Learned estimates of DFT results for real and hypothetical materials.

[ML-r2SCAN+rVV10] CH4NaO7P2Sm [P21/c]: CBM effective mass = 0.8 m0
[ML-r2SCAN with hybrid band edges] interface between a-In₂O₃ and Si (remark: a learned potential made the glass; this method failed a lab check): conduction-band offset ΔEc (In₂O₃ relative to Si) = -1.6 eV
[ML-r2SCAN meta-GGA] Ba2Zn(PO4)2 [R3]: formation energy per atom = -2.8 eV per atom
[an ML model of the study of adsorption in HSE06 (starting from r2SCAN's structures)] (011̄5) K₃In₆IrAu₁₂ surface [R3̄m]: H adsorption energy (HSE06) = -0.6 eV
[ML-HSE06 + spin-orbit coupling] In0.3125Ga0.6875As/Al0.5625Ga0.4375As0.25Sb0.75 on InAs(001) (remark: this method failed a lab check): band offset CBM(Al₀.₅₆₂₅Ga₀.₄₃₇₅As₀.₂₅Sb₀.₇₅) − CBM(In₀.₃₁₂₅Ga₀.₆₈₇₅As) = 1.1 eV
[ML-HSE06 hybrid DFT] Ba3O2(PO4) [Cm], (20-1) surface, from the bulk band edges: valence band maximum below the vacuum level = 5.1 eV
[ML-r2SCAN meta-GGA] Sr₅Zn₇PdAu [Cm]: shear modulus G = 16 GPa
[ML-r2SCAN with HSE06 band edges] PdBi₂/GaN(101̄0) (remark: this method failed a lab check): n-SBH = 1.2 eV
[ML-r2SCAN+rVV10] TeIn₂Bi₂Se₂ [C2/m]: plasma energy ħω_p = 1.7 eV
[ML-r2SCAN+rVV10] Fm-3m HoTe(100) on R-3m MoB2(01-12) (remark: this method failed a lab check): work of separation (WoS) = 2.2 J m⁻²
[ML-r2SCAN+rVV10] Si₄Ga₃Sn [Im3̄m]: compression modulus = 78 GPa
[ML-r2SCAN meta-GGA] Pd3H2 [Immm], (105) surface: specific surface energy = 1.0 J m⁻²
[ML-r2SCAN meta-GGA] Hf2RhIn3 [P-6]: plasma energy ħω_p = 3.1 eV
[ML-r2SCAN+rVV10] ZrNCl monolayer on a VN(100) electrode: work per unit area to rigidly separate the interface = 0.5 J m⁻²
[ML-r2SCAN meta-GGA] Ba₃CrPu₂O₉ [P3̄m1]: isotopically pure average lattice thermal conductivity at room temperature (r2SCAN, BTE) = 4 W/mK
[ML-r2SCAN+rVV10] Pmn21 Cu2ZnSiS4(110) on C2/m Al2O3(100) (remark: this method failed a lab check): work of separation (WoS) = 0.3 J m⁻²